ML-HSE06, on the structure from r2SCAN+U+rVV10 predicts that monoclinic K$_3$Li$_2$O$_8$Os$_2$Rb$_3$ in P2 has an electronic permittivity of 3.10.
ML-DFT-HSE06 predicts that monoclinic BiCa$_2$F in P2$_1$/c has an electronic permittivity of 7.51.
ML-DFT-r2SCAN predicts that Hf3ZrS6O2 in Cmmm has an electronic permittivity by r2SCAN of 7.34.
ML-DFT-HSE06 gives monoclinic CaCu$_2$F$_{12}$ZnZr in Pm an electronic permittivity of 2.24.
ML-DFT-HSE06 gives orthorhombic Ag$_6$KNd$_3$S$_{10}$Si in Ima2 an electronic permittivity of 6.19.
ML-DFT-r2SCAN gives tetragonal AgGeInSe$_4$ in I$\bar{4}$ an electronic permittivity by r2SCAN of 7.44.
ML-DFT-r2SCAN gives triclinic Ba$_4$CaMg$_3$Mo$_8$O$_{32}$ in P1 an electronic permittivity of 3.21.
ML-DFT-r2SCAN predicts that monoclinic S$_3$SeSn in C2/m has an electronic permittivity by r2SCAN of 7.87.
ML-DFT-HSE06 predicts that triclinic F$_2$OPd$_2$ in P1 has an electronic permittivity of 6.66.
ML-DFT-HSE06 gives hexagonal As$_7$B$_8$P in P622 an electronic permittivity of 9.1.
ML-r2SCAN+U and HSE06 predicts that monoclinic CrO$_6$WY in Cc has an electronic permittivity of 4.54.
ML-HSE06, on the structure from r2SCAN+U gives monoclinic Eu$_2$Mo$_3$O$_{12}$ in C2/c an electronic permittivity of 3.87.
ML-DFT-HSE06 gives trigonal FORh in P3m1 an electronic permittivity of 5.72.
ML-r2SCAN and r2SCAN+rVV10 predicts that SrCaMgAsP in I-42d has an electronic permittivity of 7.51.
ML-r2SCAN and r2SCAN+rVV10 gives monoclinic As$_2$Ba$_2$CMg$_2$O$_4$Sr in P2$_1$ an electronic permittivity of 4.83.
ML-r2SCANh predicts that monoclinic BrCe$_2$ClO$_2$ in P2/m has an electronic permittivity of 3.95.
ML-r2SCAN and r2SCAN+rVV10 gives monoclinic C$_8$H$_8$ClIO in C2 an electronic permittivity of 3.03.
ML-DFT-HSE06 predicts that monoclinic HO$_2$Sc in P2$_1$/m has an electronic permittivity of 3.45.
ML-DFT-r2SCAN gives monoclinic Ge$_2$Na$_3$Se$_6$U in C2/m an electronic permittivity by r2SCAN of 8.9.
ML-DFT-r2SCAN predicts that Cs4BiAsO in #107 has an electronic permittivity by r2SCAN of 5.71.
ML-DFT-HSE06 gives SrMoON2 in P1 an electronic permittivity of 7.76.
ML-r2SCANh predicts that rhombohedral CaCeO$_3$ in R$\bar{3}$c has an electronic permittivity of 4.35.
ML-DFT-HSE06 predicts that monoclinic C$_{14}$H$_{10}$Li$_2$O$_6$ in P2$_1$/c has an electronic permittivity of 2.92.
ML-HSE06, on the structure from r2SCAN+rVV10 predicts that rhombohedral RhSe$_3$Si in R$\bar{3}$ has an electronic permittivity in HSE06 of 10.0.
ML-DFT-r2SCAN gives monoclinic AsIn$_3$S$_3$ in Cm an electronic permittivity of 6.75.
ML-r2SCAN+U and HSE06 predicts that trigonal Se$_7$V$_2$W$_2$ in P312 has an electronic permittivity of 12.4.
ML-r2SCANh predicts that ScInWO6 in Cmcm has an electronic permittivity of 4.70.
ML-r2SCANh gives orthorhombic NNd$_3$S$_3$ in Pnma an electronic permittivity of 6.20.
ML-DFT-r2SCAN predicts that tetragonal BaCe$_3$Ge$_3$O$_{14}$Zn in P4$_3$ has an electronic permittivity by r2SCAN of 4.54.
ML-DFT-HSE06 gives monoclinic Bi$_6$Fe$_3$HfO$_{18}$Sn$_2$ in P2$_1$/c an electronic permittivity of 5.49.
ML-DFT-HSE06 gives orthorhombic BaS$_5$SrY$_2$ in Cmcm an electronic permittivity of 5.09.
ML-DFT-HSE06 predicts that monoclinic Mn$_3$O$_{16}$P$_4$Ti in Pm has an electronic permittivity of 3.52.